Surrogate-model predictions for possibly hypothetical materials.

- Ta3Re on amorphous HfO2: ML-r2SCAN meta-GGA (remark: a learned potential made the glass) unrelaxed work of separation 3.41 J/m²
- Ni₂S₃Ta (I4/m): ML-r2SCAN+rVV10 ħω_p 1.43 eV
- copper germanate (R-3), Ge antisite on the Cu site (GeCu), in the growth that favours it most: ML-r2SCAN with HSE06 band edges (remark: further charges may be stable) formation energy ΔEf with the Fermi level at the center of the bandgap 1.67 eV
- CuNSb₂(001) (P4mm): an ML model of the study of adsorption in HSE06 (starting from r2SCAN's structures) hydrogen adsorption energy calculated with the HSE06 hybrid functional 0.21 eV
- CsLaSiO4 (P212121): ML-r2SCANh (remark: without LO-TO splitting) top zone-centre optical mode 974 cm-1
- CdMn2UO6 (P1): ML-r2SCAN+U estimated Eg 1.10 eV
- amorphous Te-As-Si-Se (20 at.% As, 13 at.% Si and 13 at.% Se, balance Te): ML-HSE06 hybrid DFT (remark: a learned potential made the glass) estimated bandgap energy with band tails omitted 1.60 eV
- CeRbS₂ (R-3m): ML-HSE06 hybrid DFT optical dielectric constant 4.13
- amorphous Al2O3/La2O3-doped SiO2 (3.2 mol% Al2O3 and 2.6 mol% La2O3): an ML model of a learned potential density (d) 2.39 g/cm^3
- Pd(111) (Fm-3m)/Mg₃Sb₂(10-11) (P-3m1) interface: ML-r2SCAN+rVV10 (remark: this method failed a lab check) W_sep 2.20 J/m²
- Cu₂La₂O₇TeU₂ (R3): ML-HSE06 hybrid DFT estimated Eg 1.63 eV
- S₁₂Te₁₇ (P1): ML-r2SCAN meta-GGA electronic part of the relative permittivity at the r²SCAN level 9.5